crystal & method & remark & n-type SBH [eV] \\
\hline
PdCu contact to 6H-SiC(000$\bar{1}$) & ML-r2SCAN with HSE06 band edges & this method failed a lab check & 1.06 \\
ScGe on InAlP2(001) & ML-r2SCAN with HSE06 band edges & this method failed a lab check & 0.87 \\
Nb2Se3 on SiGe(001) & ML-r2SCAN with HSE06 band edges & this method failed a lab check & 0.66 \\
Cu$_2$Sb contact to diamond(100) & ML-r2SCAN with HSE06 band edges & this method failed a lab check & 4.52 \\
V$_2$H contact to H-terminated diamond(100) & ML-r2SCAN with HSE06 band edges & this method failed a lab check & 4.84 \\
Pt$_3$Sn contact to SiGe(100) & ML-r2SCAN with HSE06 band edges & this method failed a lab check & 0.81 \\
V on ZnO(10-10) & ML-r2SCAN with HSE06 band edges & this method failed a lab check & -0.20 \\
Pt$_3$Pb contact to Cd$_2$SeTe(001) & ML-r2SCAN with HSE06 band edges & this method failed a lab check & 0.11 \\
PdZn contact to 4H-SiC(0001) & ML-r2SCAN with HSE06 band edges & this method failed a lab check & 1.66 \\
Zr$_2$Si contact to BP(110) & ML-r2SCAN with HSE06 band edges & this method failed a lab check & 1.24 \\
Cu$_3$Se$_2$ contact to Ge(110) & ML-r2SCAN with HSE06 band edges & this method failed a lab check & 0.55 \\
C$_{49}$-TiSi$_2$ contact to O-terminated diamond(110) & ML-r2SCAN with HSE06 band edges & this method failed a lab check & 3.18 \\
TiCu$_2$Al contact to CdS(000$\bar{1}$) & ML-r2SCAN with HSE06 band edges & this method failed a lab check & 0.43 \\
Cr$_3$Ga contact to c-BN(001) & ML-r2SCAN with HSE06 band edges & this method failed a lab check & 3.23 \\
Yb3Si5 on F-terminated diamond(110) & ML-r2SCAN with HSE06 band edges & this method failed a lab check & 0.75 \\
PdSn contact to 6H-SiC(0001) & ML-r2SCAN with HSE06 band edges & this method failed a lab check & 1.29 \\